Estimated by a model fitted to DFT

Compound  Functional  Remark  Result
rhombohedral NiS (11-20) on tetragonal Hf3Te2 (001)  ML-predicted r2SCAN+rVV10  -  ideal work of separation (W_sep) 0.46 J m-2
cubic CoSi2 (111) on trigonal SnSe2 (0001)  ML-predicted r2SCAN+rVV10  this method failed a lab check: work of separation  ideal work of separation (W_sep) 1.3 J m-2
cubic Si (111) on hexagonal CuScO2 (10-10)  ML-predicted r2SCAN+rVV10  -  ideal work of separation (W_sep) 1.64 J m-2
tetragonal Ta2B (101) on cubic ScAs (100)  ML-predicted r2SCAN+rVV10  -  ideal work of separation (W_sep) 2.83 J m-2
Pm-3m YPd3(100) on Fm-3m Cu(111)  ML-predicted r2SCAN+rVV10  -  ideal work of separation (W_sep) 3.24 J m-2
P-62m Pd2Si(0001) on P6/mmm SrPd5(0001)  ML-predicted r2SCAN+rVV10  -  ideal work of separation (W_sep) 3.83 J m-2
cubic ZnS (110) on cubic Mg2Sn (111)  ML-predicted r2SCAN+rVV10  -  ideal work of separation (W_sep) 0.51 J m-2
hexagonal Mg (10-10) on monoclinic Ag2ZnSiS4 (010)  ML-predicted r2SCAN+rVV10  this method failed a lab check: work of separation  ideal work of separation (W_sep) 0.85 J m-2
hexagonal Be (0001) on hexagonal Ti2InN (0001)  ML-predicted r2SCAN+rVV10  -  ideal work of separation (W_sep) 4.46 J m-2
TiO2 (110) (P42/mnm) on cubic Li2Se (110)  ML-predicted r2SCAN+rVV10  -  ideal work of separation (W_sep) 0.59 J m-2
tetragonal NbPd3 (001) on cubic TmMg (110)  ML-predicted r2SCAN+rVV10  -  ideal work of separation (W_sep) 3.79 J m-2
WO3 (−101) (monoclinic tungsten trioxide type) with an Al (111) overlayer  ML-predicted r2SCAN+rVV10  this method failed a lab check: a work of adhesion's change between two substrates  separation work 1.18 J m-2
B-ended YB2 (0001) (aluminium diboride type) with a Nb (110) overlayer  ML-predicted r2SCAN+rVV10  this method has passed no lab check, and failed one on pairs that react  separation work 6.44 J m-2
cubic Co2MnAl (111) on hexagonal NbSe2 (0001)  ML-predicted r2SCAN+rVV10  -  ideal work of separation (W_sep) 2.21 J m-2
P63/mmc Ta3AlC2(0001) on P-3m1 Ge2As2Te5(0001)  ML-predicted r2SCAN+rVV10  this method failed a lab check: work of separation  ideal work of separation (W_sep) 1.99 J m-2
Mg-ended KMgF3 (001) (cubic perovskite type) with a Re (0001) overlayer  ML-predicted r2SCAN+rVV10  this method failed a lab check: a work of adhesion's change between two substrates  separation work 0.54 J m-2